- Cu$_2$NaO$_4$ (P2/c): ML-r2SCAN hole mass 5.6 m_e
- Y$_2$Ra$_2$O$_5$ (P4/mmm): ML-HSE06 electronic permittivity 3.78
- Zn$_3$Ba$_4$ (R-3m), (10-17) slab: ML-RPBE adsorption energy of N by RPBE -0.61 eV
- WRh$_3$ contact to AlGaN$_2$ (000-1): ML-r2SCAN with HSE06 band edges (remark: this method failed a lab check) electron barrier 2.18 eV
- BeLu$_2$MgO$_5$ (Pnma), (0 2 1) slab: ML-r2SCAN ionization energy 5.64 eV
- Co$_{90}$Sr$_{10}$ metallic glass: ML-r2SCAN (remark: a learned potential made the glass) formation energy 0.14 eV/atom
- Ag with K in solid solution (450 K): ML-r2SCAN free energy of segregation to grain boundaries -0.88 eV
- TmOF (P2$_1$/c), substitutional carbon impurity at the oxygen site (C$_\text{O}$): ML-r2SCAN+rVV10 with HSE06 band edges (remark: further charges may be stable; 4f levels left out) transition level above valence band (0/-1) 3.64 eV
- YPd2Sc (P21/m): ML-r2SCAN formation energy -0.91 eV/atom
- Eu$_2$LiNaAs$_2$S$_6$ (P2$_1$/c): ML-HSE06 estimated band gap 1.83 eV
- Na$_2$RbBO$_3$ (Pmmn), substitutional gadolinium impurity at the sodium site (Gd$_\text{Na}$): ML-r2SCAN with HSE06 band edges (remark: further charges may be stable; 4f levels left out) transition level above valence band (+1/0) 4.68 eV
- La0.5Bi0.5ScO3/KTaO3 on SrHfO3(001): an ML model of a dielectric-dependent hybrid+SOC (remark: this method failed a lab check) electron barrier from the first layer into the second -0.89 eV